Estimated by a model fitted to DFT

Within ML-HSE06, the chromium–phosphorus complex (Cr_i–P_Hf) in monoclinic HfO2 in P2_1/c, #14 is found to have a binding energy of the complex for EF at midgap (energy released on pairing) of 0.82 eV. The copper–silicon complex (Cu_i–Si_C) in 4H-SiC in P6_3mc, #186 was studied in ML-HSE06, where its binding energy of the complex for neutral pair from neutral constituents (energy released on pairing) equals 0.53 eV. Within surrogate HSE06, the zinc–carbon complex (Zn_Zr–C_O) in baddeleyite (ZrO2) (remark: shallow levels aren't counted) is found to have a (+4/+6) thermodynamic transition level above the valence band edge of 0.26 eV. Within estimated HSE06, the nitrogen–iron complex (N_i–Fe_Ga) in monoclinic Ga2O3 is found to have a binding energy of the complex for Fe_Ga[0] + N_i[+1] → (Fe_Ga-N_i)[+1] (energy released on pairing) of 0.11 eV. Interstitial phosphorus (P_i) diffusion in zinc-blende ZnSe (net charge +5) was studied in estimated r2SCAN, where its migration barrier equals 2.28 eV. The selenium–carbon complex (Se_N–C_N) in wurtzite GaN was studied in ML-HSE06 (remark: shallow levels aren't counted), where its (0/+1) thermodynamic transition level above the valence band edge equals 0.56 eV. The oxygen–scandium complex (O_i–Sc_Hf) in ordered Hf0.5Zr0.5O2 in Pc, #7 (an ordered alloy) was studied in surrogate HSE06, where its binding energy of the complex for Sc_Hf[−1] + O_i[0] → (Sc_Hf-O_i)[−1] (energy released on pairing) equals 0.26 eV. Within ML-estimated HSE06, the fluorine–zirconium complex (F_i–Zr_Al) in alpha-Al2O3 in R-3c, #167 (remark: shallow levels aren't counted) is found to have a (−1/0) thermodynamic transition level above the valence band edge of 6.59 eV. Within surrogate HSE06, the vacancy–germanium complex (V_O–Ge_Cu) in cuprite (Cu2O) is found to have a binding energy of the complex for neutral pair from neutral constituents (energy released on pairing) of 0.41 eV. The nitrogen–lithium complex (N_i–Li_i) in diamond cubic Si in Fd-3m, #227 was studied in ML-predicted HSE06, where its binding energy of the complex for EF at the CBM (energy released on pairing) equals 1.37 eV. Within estimated HSE06, Se migration by the vacancy mechanism in C in Fd-3m (diamond-cubic, on C's site, paired with a vacancy of C, charge -1) is found to have a migration barrier of 8.46 eV. Within ML-estimated HSE06, the lithium–potassium complex (Li_i–K_i) in alpha-quartz SiO2 in P3_221, #154 is found to have a binding energy of the complex for K_i[−1] + Li_i[+1] → (K_i-Li_i)[0] (energy released on pairing) of 2.09 eV.